- cubic Os (Fm-3m, cubic), dilute Te impurity: ML-r2SCAN dissolution energy from the elemental solute 3.35 eV
- a-Zn-W-Al-O (cation ratio Zn:W:Al = 62:27:11): ML-r2SCAN+rVV10 (remark: a learned potential made the glass) gravimetric density 5.76 g/cm3
- Cr5B3 (112) [I4/mcm]/CoCr2O4 (111) [Fd-3m]: ML-r2SCAN+rVV10 (remark: this method failed a lab check) interfacial work of separation 3.31 J m-2
- AgAcPtS3 (Cm): ML-r2SCAN electron effective mass m* 0.45 mₑ
- amorphous Ge20Si8Sb60Se12: ML-r2SCAN+D3 (remark: a learned potential made the glass) estimated electronic gap not counting tail states 1.05 eV
- hexagonal BN (P6_3/mmc, hexagonal), carbon substituting for nitrogen (CN): ML-DD-RSH-CAM (remark: further charges may be stable) (−1/0) CTL above the VBM 3.26 eV
- tetragonal SnAl2Hf (P4/mmm, tetragonal): ML-PBEsol bulk modulus 102 GPa
- SrGeO3 (10-1) [C2/c]/RbLuO2 (0001) [R-3m] junction: ML-r2SCAN+rVV10 with HSE06 band edges valence band discontinuity ΔEv (positive if higher in the film) -4.29 eV